amorphous Si78C15N7 (at.%, ρ = 2.759 g/cm³)
functional: ML-r2SCAN+rVV10
remark: a learned potential made the glass
E-modulus: 171 GPa

amorphous B38P62 (at.%)
functional: ML-DFT (r2SCAN)
remark: a learned potential made the glass; the modulus is about 15% above a fully relaxed glass's
E-modulus: 99 GPa

MoIr on CdSe(10-10)
functional: ML-r2SCAN with HSE06 band edges
remark: this method failed a lab check
ΦBn: -0.2 eV

corundum-type Ga2O3(0001) with a Ta(110) overlayer
functional: ML-r2SCAN+rVV10
remark: this method failed a lab check
ideal work of separation: 2.3 J/m2

amorphous Ge11Sb32Se57 (at.%)
functional: ML-r2SCAN+rVV10
remark: a learned potential made the glass
mass density: 5.0 g cm⁻³

BeCdSi2As4 in I-4, at 300 K
functional: ML-DFT (r2SCAN)
lattice thermal conductivity κl in the absence of isotopic disorder: 17 W/m-K

RbAlNb8SiTe8 in P4
functional: ML-r2SCAN+rVV10
rigidity modulus: 16 GPa

TiIr deposited on amorphous Al2O3
functional: ML-DFT (r2SCAN)
remark: a learned potential made the glass
work per unit area to separate the interface without relaxation: 2.8 J/m2